Every entry in this file is a machine-learned estimate of what the listed functional would return, not a calculated or measured result. Some random noise has been added.

Turning to Au (001) on HfGeO4 (001) with 8.5 atoms/nm² of C trapped beneath the film (remark: not checked against measurements), the surrogate r2SCAN film-substrate work of separation (including relaxation, with the impurity remaining on the surface where it is more stable) amounts to 0.22 J/m^2.
For Hf on Ge's site next to Mg on Ge's site in zinc-blende SiGe (F-43m, an ordered alloy), we find the surrogate HSE06 binding energy for neutral defects (energy released on pairing) to be 0.73 eV.
For an interstitial Na atom at the interface of SiGe (110) with an overlayer of Ir (remark: an idealized interface), we find the surrogate r2SCAN best-site segregation energy (interface minus semiconductor interior) to be about -1.8 eV.
Checked the surrogate HSE06 binding energy Eb (energy cost of separating the pair) for neutral pair from neutral constituents for a Zr dopant on an Al site adjacent to an As dopant on an O site in corundum (Al2O3) and got 4.4 eV.
Method: surrogate HSE06; property: binding energy (neutral defects, energy cost of separating the pair); structure: a complex of silicon replacing germanium and a nitrogen interstitial in rutile germanium dioxide; value: about 0.9 eV.
Based on surrogate HSE06, the binding energy (isolated defects minus complex) for neutral pair from neutral constituents for interstitial Ag next to interstitial W in zinc-blende AlAs (F-43m) is estimated at 0.1 eV.
At the surrogate HSE06 level, the interstitial detachment energy (cost of moving the added interstitial far from the cluster, all species neutral) for one Cr atom in an interstitial position trapped by the dopant-decorated vacancy AlV in diamond cubic Si (Fd-3m) is about 2.5 eV.
In the case of a single H interstitial sitting between the Ta3Sn film and the Si (110) surface (remark: an idealized interface), the interface segregation energy (lowest-energy interface site minus semiconductor bulk site) from surrogate r2SCAN is about -1.1 eV.
Within the surrogate HSE06 approximation, the total cluster binding energy for a vacancy with one P and two Se on neighbouring lattice sites in diamond-cubic germanium (Fd-3m) (remark: all defects neutral) takes the value 5.92 eV.
Within the surrogate HSE06 approximation, the binding energy (positive if they attract) (between neutral defects) for In on Hf's site next to Mg on Hf's site in monoclinic HfO2 (P21/c) takes the value -0.15 eV.
